Estimated by a model fitted to DFT

crystal & space group & system & theory & remark & result \\
\hline
cubic Y2O3 & Ia-3 & N on O's site next to interstitial Mn & ML-estimated HSE06 & shallow levels aren't counted & ε(2+/+) − E$_{v}$ 2.25 eV \\
InP & - & nitrogen at the phosphorus position paired with a phosphorus vacancy defect & ML-HSE06 & shallow levels aren't counted & ε(+/-) − E$_{v}$ 1.07 eV \\
4H-SiC & - & boron at the silicon position paired with magnesium at the silicon position & ML-HSE06 & shallow levels aren't counted & ε(0/-) − E$_{v}$ 0.7 eV \\
GaN & - & chlorine at the nitrogen position paired with tin at the gallium position & ML-HSE06 & shallow levels aren't counted & ε(3+/+) − E$_{v}$ 2.13 eV \\
AlN & - & yttrium at the aluminum position paired with an iron interstitial defect & ML-predicted HSE06 & shallow levels aren't counted & ε(0/-) − E$_{v}$ 5.59 eV \\
zinc-blende BAs & - & chlorine at the arsenic position paired with a potassium interstitial defect & ML-predicted HSE06 & shallow levels aren't counted & ε(+/-) − E$_{v}$ 1.71 eV \\
alpha-SnO & No. 129 & beryllium at the tin position paired with a nitrogen interstitial defect & ML-predicted HSE06 & shallow levels aren't counted & ε(0/-) − E$_{v}$ 0.41 eV \\
ordered Hf$_{0.5}$Zr$_{0.5}$O$_{2}$ & No. 7 & copper at the hafnium position paired with a potassium interstitial defect, an ordered alloy & ML-estimated HSE06 & shallow levels aren't counted & ε(-/2-) − E$_{v}$ 2.62 eV \\
CaF$_{2}$ & No. 225 & carbon at the calcium position paired with phosphorus at the calcium position & surrogate HSE06 & shallow levels aren't counted & ε(3-/5-) − E$_{v}$ 8.38 eV \\
monoclinic ZrO2 & P21/c & P on Zr's site next to Si on Zr's site & ML-HSE06 & shallow levels aren't counted & ε(3+/2+) − E$_{v}$ 0.21 eV \\
2H-WSe2 & P63/mmc & interstitial Ni next to interstitial W & surrogate HSE06 & shallow levels aren't counted & ε(+/0) − E$_{v}$ 0.99 eV \\
Si & - & platinum on a lattice site paired with a nickel interstitial defect & surrogate HSE06 & shallow levels aren't counted & ε(+/0) − E$_{v}$ 0.25 eV \\
bixbyite In$_{2}$O$_{3}$ & - & sulfur at the oxygen position paired with silicon at the indium position & ML-predicted HSE06 & shallow levels aren't counted & ε(3+/+) − E$_{v}$ 1.5 eV \\
beta-Si3N4 & P63/m & Li on Si's site next to a vacancy of Si & estimated HSE06 & shallow levels aren't counted & ε(-/2-) − E$_{v}$ 2.02 eV \\
GaP & - & sulfur at the phosphorus position paired with tungsten at the gallium position & surrogate HSE06 & shallow levels aren't counted & ε(+/0) − E$_{v}$ 1.36 eV \\
α-Al$_{2}$O$_{3}$ & No. 167 & bromine at the oxygen position paired with a fluorine interstitial defect & estimated HSE06 & shallow levels aren't counted & ε(3+/2+) − E$_{v}$ 0.03 eV \\